Estimates for ideal, clean interfaces

Q: What does surrogate r2SCAN+rVV10 give for the W2B (001)/TiGa3 (001) interface?
A: The work of separation is 5.4 J/m².

Task: estimate the surrogate r2SCAN+rVV10 result for the PtGe (001)/Cu2WS4 (001) interface (remark: this method failed a lab check: work of separation).
Answer: work of separation 0.5 J/m²

Task: estimate the surrogate r2SCAN+rVV10 result for the CoGa (110)/Ti2C (100) interface.
Answer: work of separation 3.2 J/m²

Task: estimate the surrogate r2SCAN+rVV10 result for the NbP (001)/GaF3 (10-14) interface (remark: this method failed a lab check: work of separation).
Answer: work of separation 2.4 J/m²

Task: estimate the surrogate r2SCAN+rVV10 result for the Ti2AlC (0001)/CaGe2O5 (10-1) interface (remark: this method failed a lab check: work of separation).
Answer: work of separation 4.4 J/m²

Task: estimate the surrogate r2SCAN+rVV10 result for the Ta (110)/YSi (010) interface.
Answer: work of separation 2.5 J/m²

Q: What does surrogate r2SCAN+rVV10 give for the TbAs (100)/monoclinic MoO2 (010) interface?
A: The work of separation is 1.2 J/m².

Task: estimate the surrogate r2SCAN+rVV10 result for the Nb3Pt (100)/Ni2Si (100) interface.
Answer: work of separation 4.7 J/m²

Q: What does surrogate r2SCAN+rVV10 give for the Cu3Sn (001)/Sr3Ti2O7 (001) interface (remark: this method failed a lab check: work of separation)?
A: The work of separation is 0.7 J/m².

Q: What does surrogate r2SCAN+rVV10 give for the CoGe (100)/β-W (100) interface?
A: The work of separation is 4.6 J/m².

Task: estimate the surrogate r2SCAN+rVV10 result for R-3c Ga2O3(01-12) on Pca21 Bi2MoO6(120).
Answer: work of separation 1.2 J/m²

Task: estimate the surrogate r2SCAN+rVV10 result for I4/mmm Pt2Si(101) on Fm-3m YP(100).
Answer: work of separation 1.9 J/m²

Q: What does surrogate r2SCAN+rVV10 give for Ir(111) on B2O3(01−11) (trigonal boria structure) (remark: this method failed a lab check: a work of adhesion's change between two substrates)?
A: The work of separation is 0.5 J/m².

Task: estimate the surrogate r2SCAN+rVV10 result for La (111) in contact with YB-terminated YB2 (11−21) (remark: this method has passed no lab check, and failed one on pairs that react).
Answer: work of separation 2.5 J/m²

Task: estimate the surrogate r2SCAN+rVV10 result for the AlP (110)/Te2O5 (001) interface.
Answer: work of separation 1.7 J/m²

Task: estimate the surrogate r2SCAN+rVV10 result for the Cr2AlC (0001)/TmTl (111) interface.
Answer: work of separation 3 J/m²

Task: estimate the surrogate r2SCAN+rVV10 result for the Zr2Si (001)/NbTe4 (100) interface.
Answer: work of separation 2.9 J/m²

Q: What does surrogate r2SCAN+rVV10 give for Ba (110) in contact with rutile-type GeO2 (100) (remark: this method failed a lab check: a work of adhesion's change between two substrates)?
A: The work of separation is 2.1 J/m².

Task: estimate the surrogate r2SCAN+rVV10 result for the MgAu (110)/BaSiO3 (001) interface (remark: this method failed a lab check: work of separation).
Answer: work of separation 1.1 J/m²

Task: estimate the surrogate r2SCAN+rVV10 result for the IrSi (101)/LaTe (100) interface.
Answer: work of separation 2 J/m²

Task: estimate the surrogate r2SCAN+rVV10 result for the LaRu2 (111)/SiC2N4 (111) interface (remark: this method failed a lab check: work of separation).
Answer: work of separation 1.8 J/m²

Task: estimate the surrogate r2SCAN+rVV10 result for the HfGe2 (001)/Sm2O2S (01-11) interface (remark: this method failed a lab check: work of separation).
Answer: work of separation 1.4 J/m²

Task: estimate the surrogate r2SCAN+rVV10 result for I4/mcm Mo2B(101) on Fm-3m Al(111).
Answer: work of separation 3.8 J/m²

Task: estimate the surrogate r2SCAN+rVV10 result for the CoSi2 (110)/InN (10-10) interface (remark: this method failed a lab check: work of separation).
Answer: work of separation 2.2 J/m²

Q: What does surrogate r2SCAN+rVV10 give for the tetragonal MoO2 (001)/HfSi2 (010) interface?
A: The work of separation is 2.8 J/m².

Task: estimate the surrogate r2SCAN+rVV10 result for the Pd (100)/ZrSiO4 (100) interface (remark: this method failed a lab check: work of separation).
Answer: work of separation 1 J/m²

Task: estimate the surrogate r2SCAN+rVV10 result for the Nb2GaC (0001)/BiAlO3 (11-20) interface (remark: this method failed a lab check: work of separation).
Answer: work of separation 3.8 J/m²

Task: estimate the surrogate r2SCAN+rVV10 result for the K (111)/Ti2AlN (0001) interface.
Answer: work of separation 1.1 J/m²

Task: estimate the surrogate r2SCAN+rVV10 result for the YSi (001)/NbSi2 (0001) interface.
Answer: work of separation 2.4 J/m²

Task: estimate the surrogate r2SCAN+rVV10 result for R-3m MoB2(10-14) on Pm-3m PrB6(111).
Answer: work of separation 2.3 J/m²

Task: estimate the surrogate r2SCAN+rVV10 result for Cu3Au (111) in contact with B-terminated AlB2 (0001) (remark: this method has passed no lab check, and failed one on pairs that react).
Answer: work of separation 2.8 J/m²

Q: What does surrogate r2SCAN+rVV10 give for the PbSe (111)/AgGaTe2 (101) interface?
A: The work of separation is 0.3 J/m².